Output of a DFT surrogate for possibly hypothetical materials.

With ML-r²SCAN+rVV10, we obtain for glassy Si0.66Al0.29Ba0.05O1.622N0.122 (remark: a learned potential made the glass) a formation energy of -2.89 eV/atom.
With ML-r²SCAN, we obtain for a (10-10) slab of LiAgTiF6 [P-31c, No. 163] an ionization potential of 6.22 eV.
With ML-r²SCAN with HSE06 band edges, we obtain for a Nb-on-Gd antisite (Nb_{Gd}) in tetragonal GdNbO4 (in the growth that favours it most) (remark: further charges may be stable) a formation energy with Fermi level in mid gap of -0.26 eV.
Calculations on SiGe(001) with a titanium monotelluride overlayer with ML-r²SCAN with HSE06 band edges (remark: this method failed a lab check) yield an electron barrier of 0.58 eV.
Calculations on BaSnSbTeS6 [P-1, No. 2] with ML-r²SCAN yield a mean lattice thermal conductivity with one isotope of each element at 300 K by the Boltzmann equation in r2SCAN of 0.73 W/(m K).
Calculations on the (10-1) surface of Rb2Al2Si11C [P21] with ML-r²SCAN yield a surface energy of 0.85 J/m2.
Calculations on germanium dioxide (100) [P42/mnm] on a beryllium oxide (10-10) [P63mc] substrate with ML-r²SCAN+rVV10 with HSE06 band edges yield a valence offset (film less substrate) of -0.75 eV.
With ML-r²SCAN+rVV10, we obtain for K3Np4Ni4AgS12 [Cmcm, No. 63] a mean lattice thermal conductivity with one isotope of each element at 300 K by the Boltzmann equation in r2SCAN of 1.19 W/(m K).
With ML-r²SCAN with HSE06 band edges, we obtain for Cl on O's site in Lu2O3 [C2/m] (remark: further charges may be stable) a transition level above valence band (0/-1) of 5.41 eV.
With ML-r²SCAN, we obtain for glassy 55.3BaO-38.3ZrO2-6.4B2O3 (mol%) (remark: a learned potential made the glass) a static dielectric constant of 15.7.
Calculations on a N substitutional on Se (N_{Se}) in Na2PtSe2 [Cmc21, No. 36] with ML-DD-RSH-CAM (remark: further charges may be stable) yield a transition level above valence band (0/-1) of 1.93 eV.
With ML-r²SCAN, we obtain for Sc3In2Ir [P4/mmm, No. 123] a plasma frequency of 3.62 eV.
Calculations on HfSiS4 [I41/amd] (temperature: 300) with ML-r²SCAN yield a mean lattice thermal conductivity with one isotope of each element at 300 K by the Boltzmann equation in r2SCAN of 6.4 W/(m K).
With ML-r²SCAN, we obtain for Ca3Pt2NiIn3 [P-62m, No. 189] a bulk modulus of 76 GPa.
Calculations on the H interstitial (H_{i}) in ZnPbO3 [R3c, No. 161] with ML-r²SCAN with HSE06 band edges (remark: further charges may be stable) yield a transition level above valence band (+1/0) of 1.44 eV.
With ML-r²SCAN, we obtain for the (11-26) surface of Ni3Al13 [R3c] a work function of 4.29 eV.